Output of a DFT surrogate for possibly hypothetical materials (not simulated directly).

With ML-DFT (r2SCAN), we obtain for the (11-20) face of HfCdP2 (P3m1) (from the bulk band edges) an ionisation energy of 4.79 eV.

With ML-DFT (r2SCAN), we obtain for the (312) face of Sc3Al9Ga4O24 (P-4) (from the bulk band edges) an ionisation energy of 7.39 eV.

Calculations on the (101) face of Ba3TiO5 (I4/mcm) (from the bulk band edges) with ML-r2SCAN+rVV10 yield an ionisation energy of 4.34 eV.

Calculations on the (112) surface of Zr2OsPtSb2 (P-4m2) (from the bulk band edges) with ML-hybrid DFT (HSE06) yield an ionisation energy of 4.44 eV.

With ML-DFT (r2SCAN), we obtain for the (001) face of orthorhombic perovskite SrHfO3 (Pnma) (from the bulk band edges) an ionisation energy of 6.28 eV.

Calculations on the (001) face of Be2SeO (I-42d) (from the bulk band edges) with ML-DFT (r2SCAN) yield an ionisation energy of 6.27 eV.

Calculations on the (110) face of KOH (Cmc21) (from the bulk band edges) with ML-DFT (r2SCAN) yield an ionisation energy of 4.38 eV.

Calculations on the (0001) face of BaZrO3 (R-3) (from the bulk band edges) with ML-DFT (r2SCAN) yield an ionisation energy of 3.23 eV.

With ML-r2SCAN+U, we obtain for the (110) face of Ag4GeO5 (I4) (from the bulk band edges) an ionisation energy of 5.85 eV.

Calculations on the (001) face of Cd3Ag6SnPt2S12 (P-1) (from the bulk band edges) with ML-DFT (r2SCAN) yield an ionisation energy of 5.38 eV.

Calculations on the (001) face of TeI4 (P2/c) (from the bulk band edges) with ML-r2SCAN+rVV10 yield an ionisation energy of 6.20 eV.

With ML-r2SCAN+rVV10, we obtain for the (01-11) face of ZrSeTe (P-3m1) (from the bulk band edges) an ionisation energy of 5.23 eV.